Provenance: each value below was estimated by a machine-learned model emulating the named method, and none was calculated or measured. Some random noise has been added.

In the case of a complex of Hf in an interstitial position and Hf in an interstitial position (Hf_i–Hf_i) in diamond-cubic germanium (Fd-3m, no. 227), the binding energy (positive if they attract) (between neutral defects) from surrogate HSE06 hybrid DFT is about 1.8 eV.
Going by surrogate HSE06 hybrid DFT, the binding energy (positive if they attract) (between neutral defects) for a pair made of an Y-on-Si substitution and Pd in an interstitial position in 4H-silicon carbide (P6_3mc) should be 2.91 eV.
Method: surrogate HSE06 hybrid DFT; property: binding energy (neutral defects, energy cost of separating the pair); structure: the platinum-titanium pair (Pt_i–Ti_Ge) in Ge; value: 1.7 eV.
Next is Ni on B's site next to interstitial Pt in h-BN (P63/mmc), where surrogate HSE06 hybrid DFT puts the pairing energy for neutral defects (isolated defects minus complex) at 1.7 eV.
With exchange and correlation described by surrogate HSE06 hybrid DFT, the interstitial detachment energy (cost of moving the added interstitial far from the cluster, all species neutral) for the defect in diamond-cubic Ge (Fd-3m) made by adding the Ta interstitial to a complex of one vacancy and two Se on adjoining lattice sites is 2.7 eV.
In the case of the a-Al$_{0.9}$Mg$_{0.1}$O$_{1.45}$/SiGe(100) interface with the Sb-on-Si substitution (remark: an idealized interface; a learned potential made the glass), the interfacial dopant segregation energy from surrogate r2SCAN meta-GGA is -0.7 eV.
Estimated binding energy (positive if they attract) (between neutral defects) for the As-Ni pair (As_O–Ni_Mg) in magnesia (MgO) (surrogate HSE06 hybrid DFT): 5.31 eV.
The surrogate r2SCAN+rVV10 data give the interfacial work of separation for Sr(111) in contact with TiAl-terminated Ti$_{3}$AlC(001) across an interface containing 3/4 ML of P (remark: this method has passed no lab check, and failed one on pairs that react) as 1.45 J/m².
For the W_Ge-F_Ge associate in germanium (Ge), the E_bind for neutral defects (isolated defects minus complex) expected from surrogate HSE06 hybrid DFT is about 2.2 eV.
For one Mn atom in an interstitial position at the interface that Si(110) forms with ZrVSi (remark: an idealized interface), the surrogate r2SCAN meta-GGA segregation energy (negative when the best interface site is more stable than a site inside the semiconductor) is -2.1 eV.
The predicted binding energy (positive if they attract) (between neutral defects) for a nickel-on-strontium substitution neighboring a platinum-on-titanium substitution in antiferrodistortive SrTiO₃, using surrogate HSE06 hybrid DFT, is 2.0 eV.
Our surrogate r2SCAN meta-GGA estimate of the interfacial segregation energy (energy at the preferred interface site, taking the semiconductor interior as zero) for N at a site normally held by Si placed at the Ir (fcc)-on-Si(111) interface (remark: an idealized interface) is -1.96 eV.
The surrogate HSE06 hybrid DFT interstitial-to-cluster binding energy for a complex of one vacancy and two Ga on adjoining lattice sites in diamond-cubic Ge (Fd3̄m) with H at an interstitial site attached (remark: all defects neutral) is 1.7 eV.
